# Surrogate-model predictions for materials that may not exist (not simulated directly)

With an ML model of a dielectric-dependent hybrid+SOC, we obtain for Sr0.5Ba0.5HfO3/SrSnO3, coherently strained to (001)-oriented La0.5Bi0.5In0.5Lu0.5O3 (remark: this method failed a lab check) a conduction band offset ΔEc (positive if lower in Ba0.5Sr0.5HfO3) of -2.19 eV.

Calculations on the InSb–amorphous SrO2 interface with ML-r2SCAN with hybrid band edges, after melting in r2SCAN (remark: this method failed a lab check) yield a conduction band offset (SrO2 relative to InSb) of 2.85 eV.

Calculations on Mg2KTaO6 (P2_1/m) with ML-r2SCAN meta-GGA yield an electron effective mass of 2.55 m_0.

Calculations on Pd5B2 on β-Ga2O3(001) with ML-r2SCAN with HSE06 band edges (remark: this method failed a lab check) yield a barrier height ΦBn of 0.63 eV.

Calculations on the (0001) surface plane of GeAsTe3 (R-3) (from the bulk band edges) with ML-r2SCAN+rVV10 yield an ionization potential of 4.81 eV.

Calculations on Pd2NiSn (P4/mmm) with ML-r2SCAN meta-GGA yield a bulk elastic modulus of 175 GPa.

Calculations on Cu3W on amorphous SiO2 with ML-r2SCAN meta-GGA (remark: a learned potential made the glass; this method failed a lab check) yield an effective work function of 4.02 eV.

With ML-r2SCAN with HSE06's shift, we obtain for a-Ga0.54Sn0.39W0.07O1.8 (remark: a learned potential made the glass; this method failed a lab check) an estimated optical band gap (Tauc) of 3.15 eV.